ML-r2SCANh, of the electrons alone, at long wavelengths gives Ca3Nb5O14N in #2 an optical refractive index of 2.14. ML-r²SCAN gives Y4ZnC2S in Pmm2 an absorptance averaged over the solar spectrum in the opaque limit of 58.8 %.